amorphous As45Y31Al24 oxide | ML-r2SCAN (remark: a learned potential made the glass) | formation energy: -2.80 eV/atom
TiPd2Ge2 (I4/mmm), (101) surface | ML-r2SCAN | surface energy: 1.15 J/m²
CrSb6P2Se3S6 (Immm) | ML-r2SCAN+rVV10 | predicted band gap: 0.00 eV
Hf₂SiO₆ (Pca2₁) | ML-r2SCANh | static dielectric constant: 14.7
C₈H₁₄O₁₂Zn (P1̄), neutral oxygen-site vacancy (V_O), O-rich conditions | ML-r2SCAN | formation energy: 2.52 eV
SrCaH₄ (102) surface (P4/nmm) | ML-r2SCAN | ionization energy: 4.62 eV
bilayer TiNbSe₄ | ML-r2SCAN+rVV10 (remark: this method failed a lab check) | work of separation: 0.356 J/m²
MnSi₃ on an a-ZrO₂ substrate | ML-r2SCAN (remark: a learned potential made the glass; this method failed a lab check) | effective work function: 3.90 eV
SrRu on an a-Al₂O₃ substrate | ML-r2SCAN (remark: a learned potential made the glass; this method failed a lab check) | effective work function: 3.28 eV
Pb₇CdZr₄Ti₄O₂₄ (111) surface (Fmm2) | ML-r2SCAN | surface energy: 0.97 J/m²
tetragonal SrGa₄(101) on top of cubic RbBr(100) | ML-r2SCAN+rVV10 (remark: this method failed a lab check) | work of separation: 0.39 J/m²
NbN(100)–WSi₂N₄ monolayer interface | ML-r2SCAN+rVV10 with HSE06 band edges (remark: this method failed a lab check) | electron barrier: 0.07 eV